ML-r2SCAN gives Y3Co8Al (R3m) an optical reflectivity R at 450 nm of 54.7 %. ML-r2SCAN predicts that Zr₇Ti₅Sb₂As₁₀ (No. 115) has an optical reflectivity R at 450 nm of 45.2 %. ML-r2SCAN gives Sc₁₅Ta₇Pd₂Ru₂₁ (No. 65) an optical reflectivity R at 450 nm of 48.3 %. ML-r2SCAN gives CoRh₃Al₁₀ (No. 194) an optical reflectivity R at 450 nm of 49.5 %. ML-r2SCAN predicts that BaLaCu₂In₄ (No. 38) has an optical reflectivity R at 450 nm of 56.1 %. ML-r2SCAN gives CaSnP (P-3m1) an optical reflectivity R at 450 nm of 36.7 %. ML-r2SCAN+rVV10 predicts that Ba₂PtAs₂ (No. 12) has an optical reflectivity R at 450 nm of 34.0 %. ML-r2SCAN predicts that NiAg10Ir7 (R-3m) has an optical reflectivity R at 450 nm of 62.7 %.